Estimates, from a fitted model

For each compound: ML-estimated band gap [eV]; ML-estimated enthalpy of formation [eV/atom]
Gd2TiSrO6 3.87 -3.6
V4.5Be4P1.5O19 2.95 -2.6
KLiS0.96Se0.04O4 7.28 -2.1
Bi0.4YSb1.6O4Cl 2.30 -2.2
Na3AlRe3As9 0.82 -0.28
Na6As4Pb3S16 2.02 -0.61
Ga0.92In0.08Se 1.99 -0.8
Ba0.47Sr0.53MoO4 4.53 -2.7
HfRb2Ga2S6 2.84 -1.4
LaGdCr2O6 2.99 -3.2
KHg2IO2 2.59 -0.9
Sr8Fe2IrO14 1.16 -2.6
LiCr3O5 2.60 -2.4
Al11AgO17 6.33 -3.3
In0.22Sb0.25Al0.78P0.75 1.83 -0.51
Ba2LuGaO5 4.63 -3.1
Mg0.91Sn0.09O 6.08 -2.9
Zn0.94Co0.06O 3.32 -1.8
Sr1.88Ba0.12SiO4 6.53 -3.4
Ba0.01Cd0.99PSe3 2.32 -0.42
Ag2CuPS4 2.44 -0.32
SmClSe 2.36 -2.4
Ba5Tm6Ti2S18 1.62 -2.2
P312 Sr0.94Mn1.52Te0.48O6 1.76 -2.1
Cd0.61Zn0.39SiP2 2.19 -0.34
NiCdSe2 0.60 -0.45
SnSeS2 1.60 -0.43
CdFeSCl9 2.94 -0.8
CsKN2O6 4.32 -1.0
Tl1.95Cs0.05TeI6 1.45 -0.37
As2Se5 1.80 -0.08
ordered Ba0.5Ca0.5I2O6 4.36 -1.2